Estimates for ideal, clean interfaces

{"formula": "BaZrO3(100)/Nd2S3(101)", "xc": "ML-r2SCAN+rVV10", "work of separation [J/m²]": 1.31}
{"formula": "Pm-3m FeRh(100) on Fd-3m PrMg2(100)", "xc": "ML-r2SCAN+rVV10", "work of separation [J/m²]": 3.15}
{"formula": "Sr(0001)/Fe(110)", "xc": "ML-r2SCAN+rVV10", "work of separation [J/m²]": 2.25}
{"formula": "Sn(110)/BaPd(010)", "xc": "ML-r2SCAN+rVV10", "work of separation [J/m²]": 1.14}